Rough figures, taken from calculations and perturbed at random.

Within the approximate r2SCAN approximation, the unrelaxed W$_{sep}$ for Al$_{2}$O$_{3}$ with a Ti$_{3}$Tl metal gate (remark: a learned potential made the glass) takes the value 1.5 J/m^2.
Checked the approximate r2SCAN unrelaxed W$_{sep}$ for Al$_{2}$O$_{3}$ with a Mo$_{3}$Ti metal gate (remark: a learned potential made the glass) and got 2.60 J/m^2.
For largely disordered La3Ni on amorphous Al2O3 with 4.5 O/nm² between them (remark: a learned potential made the glass), approximate r2SCAN gives the unrelaxed W$_{sep}$ as about 3.22 J/m^2.
Note on largely disordered Ni3Ti on amorphous HfO2 with 7 O/nm² between them (remark: a learned potential made the glass): unrelaxed W$_{sep}$ with approximate r2SCAN is about 3.35 J/m^2.
System: a Pb(111) contact to ML α-In$_{2}$Se$_{3}$ (tetrahedral In down); functional: approximate r2SCAN+rVV10; unrelaxed work of adhesion: 0.14 J/m^2.
Going by approximate r2SCAN, the unrelaxed W$_{sep}$ for HfO$_{2}$ with a Ni$_{3}$Lu metal gate (remark: a learned potential made the glass) should be about 2.91 J/m^2.
Based on approximate r2SCAN, the unrelaxed W$_{sep}$ for crystalline CuIr on amorphous Al2O3 with 4.5 O/nm² between them (remark: a learned potential made the glass) is estimated at about 1.44 J/m^2.
In the case of a Pb(110) contact to ML ZrSe$_{2}$, the unrelaxed work of adhesion from approximate r2SCAN+rVV10 is about 0.53 J/m^2.
The approximate r2SCAN+rVV10 prediction for the unrelaxed work of adhesion of a TaN(110) contact to ML GaS (remark: the sheet didn't stay whole) is about 2.4 J/m^2.
Next is HfO$_{2}$ with a PdSb metal gate (remark: a learned potential made the glass), where approximate r2SCAN puts the unrelaxed W$_{sep}$ at about 0.5 J/m^2.
With exchange and correlation described by approximate r2SCAN+rVV10, the unrelaxed work of adhesion for a ZrTe$_{2}$ contact to ML PtS$_{2}$ is 0.05 J/m^2.
The unrelaxed work of adhesion for a Bi(0001) contact to ML MoSSe (Se side down), according to approximate r2SCAN+rVV10, is 0.48 J/m^2.
For HfO$_{2}$ with a Zn$_{3}$Pt metal gate (remark: a learned potential made the glass), we find the approximate r2SCAN unrelaxed W$_{sep}$ to be 0.9 J/m^2.
The unrelaxed work of adhesion obtained with approximate r2SCAN+rVV10 for monolayer MoTe2 on Ta(111) is 1.52 J/m^2.
